# Approximate values from a learned model for real and hypothetical materials (not simulated directly)

Q: What does ML-r²SCAN+rVV10 with HSE06 band edges give for a C15 ScNi2 (100)/SiO2 (001) [P41212] Schottky contact, lattice match 4 (remark: this method failed a lab check)?
A: The Schottky barrier to the conduction band is 2.4 eV.

Task: estimate the ML-r²SCAN+rVV10 with HSE06 band edges result for I41md NbAs(001) on Cmce Bi2TeO6(010) (remark: this method failed a lab check).
Answer: Schottky barrier to the conduction band 0.3 eV

Task: estimate the ML-r²SCAN result for amorphous Zr55Nb29Si16 (remark: a learned potential made the glass; the modulus is about 15% above a fully relaxed glass's).
Answer: Young modulus 101 GPa

Q: What does ML-r²SCAN with HSE06 band edges give for V2C/H-terminated diamond (111) (remark: this method failed a lab check)?
A: The Schottky barrier to the conduction band is 4.6 eV.

Q: What does ML-r²SCAN give for the LaRu2Ga3 (011) surface (Cmcm)?
A: The electron work function is 3.7 eV.

Q: What does ML-r²SCAN with HSE06 band edges give for V_{O} in TeP4SO12 (I41/amd) (remark: further charges may be stable)?
A: The (0/1−) charge transition level above the VBM is 3.7 eV.

Task: estimate the ML-r²SCAN result for gallium in platinum at 450 K.
Answer: grain-boundary segregation free energy ΔG_seg -0.1 eV

Q: What does ML-r²SCAN+rVV10 give for a body-centered tetragonal In (101)/rhombohedral InSe (0001) junction, lattice match 2 (remark: this method failed a lab check)?
A: The ideal work of separation is 0.3 J/m².

Q: What does ML-r²SCAN give for Y24Ba7FeO48 (P1)?
A: The formation energy is -3.5 eV atom⁻¹.

Task: estimate the ML-r²SCAN+U result for Al4Sn4CrO3(PO4)(P2O7)3 (P1).
Answer: bulk modulus B 37 GPa

Task: estimate the ML-HSE result for CaScGaO4 (Imma).
Answer: estimated band gap 4.6 eV

Q: What does ML-GGA-PBEsol give for LiSi9Ag2O3 (R3m)?
A: The shear modulus G is 43 GPa.

Task: estimate the ML-r²SCAN+rVV10 result for glassy Ta0.41Ti0.38Pb0.21O1.99 (remark: a learned potential made the glass).
Answer: formation energy E_f -2.9 eV atom⁻¹

Task: estimate the ML-r²SCAN result for K12Na8Ge5O20 (P21/c).
Answer: optical permittivity ε_opt 2.6

Q: What does ML-HSE give for Cs3K3H8PtRh (Cmcm)?
A: The estimated band gap is 0.3 eV.

Task: estimate the ML-r²SCAN result for NaNp3SiTe3 (I-43m).
Answer: bulk modulus B 45 GPa